{"compound": "Fr2NaCoF6", "space_group": "C2/m, #12", "method": "ML-r2SCAN+U", "mean sound speed [km/s]": 1.89}